{"formula": "Cs2NaK3H6", "sg": "C2/m", "xc": "ML-r2SCAN+rVV10", "conduction-band effective mass [mₑ]": 0.54}
{"formula": "monoclinic Zn₂CoSn₂GeO₈", "sg": "P2₁/c", "xc": "ML-r2SCAN", "conduction-band effective mass [mₑ]": 0.45}